Neural-network predictions for possibly hypothetical materials

Formula	Theory	Remark	Result
interface of In0.3125Ga0.6875Sb with In0.625Al0.375As0.8125Sb0.1875, pseudomorphic on GaSb(001)	ML-HSE06 + spin-orbit coupling	this method failed a lab check	valence band offset Ev(In0.3125Ga0.6875Sb) − Ev(In0.625Al0.375As0.8125Sb0.1875) 0.6 eV
Si0.03125Ge0.96875/In0.1875Al0.625Ga0.1875P on GaAs(001)	ML-HSE06 + spin-orbit coupling	this method failed a lab check	valence band offset Ev(Si0.03125Ge0.96875) − Ev(In0.1875Al0.625Ga0.1875P) 1.3 eV
interface of Si0.3125Ge0.6875 with ZnSe, pseudomorphic on Si(001)	ML-HSE06 + spin-orbit coupling	this method failed a lab check	valence band offset Ev(Si0.3125Ge0.6875) − Ev(ZnSe) 1.2 eV
interface of MgS0.3125Te0.6875 with Hg0.4375Zn0.5625Te, pseudomorphic on CdSe0.4375Te0.5625(001)	ML-HSE06 + spin-orbit coupling	this method failed a lab check	valence band offset Ev(MgS0.3125Te0.6875) − Ev(Hg0.4375Zn0.5625Te) -0.9 eV
interface of In0.6875Ga0.3125As0.75P0.25 with Al0.125Ga0.875As0.25Sb0.75, pseudomorphic on InP(001)	ML-HSE06 + spin-orbit coupling	this method failed a lab check	valence band offset Ev(In0.6875Ga0.3125As0.75P0.25) − Ev(Al0.125Ga0.875As0.25Sb0.75) -0.7 eV
interface of In0.75Ga0.25As with GaAs0.5Sb0.5, pseudomorphic on In0.625Ga0.375As(001)	ML-HSE06 + spin-orbit coupling	this method failed a lab check	valence band offset Ev(In0.75Ga0.25As) − Ev(GaAs0.5Sb0.5) -0.3 eV
interface of InP with In0.1875Al0.6875Ga0.125As0.125P0.875, pseudomorphic on In0.25Al0.75As(001)	ML-HSE06 + spin-orbit coupling	this method failed a lab check	valence band offset Ev(InP) − Ev(In0.1875Al0.6875Ga0.125As0.125P0.875) 0.2 eV
interface of Al0.0625Ga0.9375As0.3125P0.6875 with In0.375Ga0.625As, pseudomorphic on GaAs(001)	ML-HSE06 + spin-orbit coupling	this method failed a lab check	valence band offset Ev(Al0.0625Ga0.9375As0.3125P0.6875) − Ev(In0.375Ga0.625As) -0.4 eV
Cd0.5625Mg0.4375Se0.75Te0.25/CdSe on ZnTe(001)	ML-HSE06 + spin-orbit coupling	this method failed a lab check	valence band offset Ev(Cd0.5625Mg0.4375Se0.75Te0.25) − Ev(CdSe) 0.1 eV
In0.4375Al0.5625As0.625P0.375/In0.4375Al0.125Ga0.4375As on GaAs(001)	ML-HSE06 + spin-orbit coupling	this method failed a lab check	valence band offset Ev(In0.4375Al0.5625As0.625P0.375) − Ev(In0.4375Al0.125Ga0.4375As) -0.5 eV
interface of Al0.4375Ga0.5625As0.625Sb0.375 with GaAs0.3125Sb0.6875, pseudomorphic on In0.125Al0.875Sb(001)	ML-HSE06 + spin-orbit coupling	this method failed a lab check	valence band offset Ev(Al0.4375Ga0.5625As0.625Sb0.375) − Ev(GaAs0.3125Sb0.6875) -0.2 eV
interface of In0.9375Ga0.0625As with Zn0.5Mg0.5Se0.125Te0.875, pseudomorphic on CdSe(110)	ML-HSE06 + spin-orbit coupling	this method failed a lab check	valence band offset Ev(In0.9375Ga0.0625As) − Ev(Zn0.5Mg0.5Se0.125Te0.875) 0.5 eV